Machine-learning estimates, not calculations

* orthorhombic ZrSi₂(021) on a cubic Ag(111) substrate: ML-r²SCAN+rVV10 interfacial work of separation 2.1 J/m^2
* cubic Co(111) on a rhombohedral PtCoO₂(0001) substrate: ML-r²SCAN+rVV10 interfacial work of separation 5.6 J/m^2
* orthorhombic NiSi(011) on a hexagonal V₂AlC(0001) substrate: ML-r²SCAN+rVV10 interfacial work of separation 4.3 J/m^2
* cubic TbZn(111) on a rhombohedral MnTiO₃(0001) substrate: ML-r²SCAN+rVV10 (remark: this method failed a lab check: work of separation) interfacial work of separation 2.8 J/m^2
* Pb(111)/MgCO₃(101̄4): ML-r²SCAN+rVV10 (remark: this method failed a lab check: a work of adhesion's change between two substrates) interfacial work of separation 0.3 J/m^2
* hexagonal Tm(101̄1) on a trigonal Hf₂N₂S(0001) substrate: ML-r²SCAN+rVV10 (remark: this method failed a lab check: work of separation) interfacial work of separation 3.1 J/m^2
* cubic Mo₃Ga(110) on a cubic Ag(111) substrate: ML-r²SCAN+rVV10 interfacial work of separation 2.9 J/m^2
* hexagonal Ti₂InN(0001) on a rhombohedral ZnSnF₆(011̄2) substrate: ML-r²SCAN+rVV10 (remark: this method failed a lab check: work of separation) interfacial work of separation 4.2 J/m^2